Estimated by a model fitted to DFT

* Pd (111)–FeSi-type RhSi (110) interface: estimated r2SCAN+rVV10 (remark: this method has passed no lab check, and failed one on pairs that react) work of separation 3.82 J/m2
* monoclinic ZnV2O6 (001) on top of zircon-type HfSiO4 (110): estimated r2SCAN+rVV10 work of separation 1.67 J/m2
* Pt (001)–FeSi-type CoSi (001) interface: estimated r2SCAN+rVV10 (remark: this method has passed no lab check, and failed one on pairs that react) work of separation 4.18 J/m2
* tetragonal CoPt (001) on top of tetragonal Sr2Nb5O9 (001): estimated r2SCAN+rVV10 work of separation 1.9 J/m2
* Pm-3m PaIr3(100) on Pn-3m Cu2O(110): estimated r2SCAN+rVV10 (remark: this method failed a lab check: work of separation) work of separation 2.74 J/m2
* F-43m LiAlSi(110) on F-43m ZnTe(110): estimated r2SCAN+rVV10 work of separation 1.32 J/m2
* tetragonal PtS (100) on top of cubic K2O (111): estimated r2SCAN+rVV10 work of separation 1.48 J/m2
* orthorhombic CaAg (010) on top of orthorhombic W2C (010): estimated r2SCAN+rVV10 work of separation 2.44 J/m2